Neural-network predictions:

LiBe2AlO4 (space group R-3m)
functional: ML-r²SCAN
r2SCAN high-frequency relative permittivity: 2.95

CdMgP4 (space group C2)
functional: ML-HSEsol
electronic contribution to the dielectric constant: 8.2

Dy2GaBiO6 (space group R3m)
functional: ML-r²SCAN
electronic contribution to the dielectric constant: 4.67

HSeO (space group P42/mbc)
functional: ML-r²SCAN
electronic contribution to the dielectric constant: 4.38

Re2GaAlSi2 (space group Pmma)
functional: ML-r²SCAN
electronic contribution to the dielectric constant: 17.5

TiCo2(PO4)2 (space group P21/c)
functional: ML-HSE06
electronic contribution to the dielectric constant: 3.35

HoTi2NbH2O8 (space group Pm)
functional: ML-HSE06
electronic contribution to the dielectric constant: 4.57

PtSi2O6 (space group C2/c)
functional: ML-HSE06
electronic contribution to the dielectric constant: 3.35

VB2O4 (space group P21/c)
functional: ML-HSE06
electronic contribution to the dielectric constant: 3.40

C4H5GdN2O7S (space group P21/c)
functional: ML-HSE06
electronic contribution to the dielectric constant: 2.78

SbIF2 (space group Pca21)
functional: ML-r²SCAN
electronic contribution to the dielectric constant: 3.77

CaHf2Mg3O8 (space group R3)
functional: ML-r²SCAN
electronic contribution to the dielectric constant: 3.58

CaMn2P2 (space group I4/mmm)
functional: ML-r2SCAN+U and HSE06
electronic contribution to the dielectric constant: 11.2

Sr2LaVO6 (space group C2/m)
functional: ML-HSE06
electronic contribution to the dielectric constant: 4.47

Zn12SnGe5O24 (space group P1)
functional: ML-HSE06
electronic contribution to the dielectric constant: 3.32

Bi2WO6 (space group Pca21)
functional: ML-r²SCAN
r2SCAN high-frequency relative permittivity: 5.61

Sc2Zn5Fe4Te10Se (space group C2/m)
functional: ML-r2SCAN and r2SCAN+rVV10
electronic contribution to the dielectric constant: 10.3

Na2TcO4F (space group I41/amd)
functional: ML-r²SCAN
r2SCAN high-frequency relative permittivity: 2.52

Rb2TiWO6 (space group I4/mmm)
functional: ML-r2SCAN+U and HSE06
electronic contribution to the dielectric constant: 4.79

Be4Zn3Hg3Se4S6 (space group C2)
functional: ML-r²SCAN
r2SCAN high-frequency relative permittivity: 6.51

CsAgPt3Se4 (space group P6/mmm)
functional: ML-r2SCAN and r2SCAN+rVV10
electronic contribution to the dielectric constant: 8.7

BaSiSe3 (space group Pnma)
functional: ML-HSE06
electronic contribution to the dielectric constant: 5.38

RaCuGaNbO6 (space group F-43m)
functional: ML-r²SCAN
r2SCAN high-frequency relative permittivity: 5.78

BaAl2Ir2O7 (space group Cmcm)
functional: ML-r²SCAN
electronic contribution to the dielectric constant: 4.64

SrCo(SO4)2 (space group R-3)
functional: ML-HSE06
electronic contribution to the dielectric constant: 2.80

Mn2SCl2 (space group P-3m1)
functional: ML-r2SCAN and r2SCAN+rVV10
electronic contribution to the dielectric constant: 4.39

Rb4NaVWO4F8 (space group Cm)
functional: ML-r2SCAN and r2SCAN+rVV10
electronic contribution to the dielectric constant: 2.40

LiZn2CoMn2O8 (space group P43212)
functional: ML-r2SCAN+U and HSE06
electronic contribution to the dielectric constant: 5.10

Ga2SSe2 (space group R-3m)
functional: ML-HSE06, on the structure from r2SCAN+rVV10
high-frequency dielectric constant (HSE06): 7.14

Sb16Se21S3 (space group Cmmm)
functional: ML-r2SCAN and r2SCAN+rVV10
electronic contribution to the dielectric constant: 16.7

K3Y3TeS8 (space group R-3m)
functional: ML-HSE06, on the structure from r2SCAN+rVV10
high-frequency dielectric constant (HSE06): 5.02

Ca15Sb4As6 (space group P-3m1)
functional: ML-r2SCANh
electronic contribution to the dielectric constant: 7.73